ML-r²SCAN predicts that K₃ZnH₅ (I4/mcm) has an ε(0) of 7.9.

ML-r2SCAN and HSE06 gives Rb₂Sn₃O₇ (P1̄) an ε(0) of 8.8.